Values estimated by a neural network for possibly hypothetical materials (not simulated directly)

According to ML-r2SCAN shifted to the HSE06 gap, BaCaTi2O6 (P4/mmm) has an onset of direct absorption at 10 per μm of 3.96 eV.

At the ML-r2SCAN shifted to the HSE06 gap + SOC level, S3O9 (R3m) shows an onset of direct absorption at 10 per μm of 8.09 eV.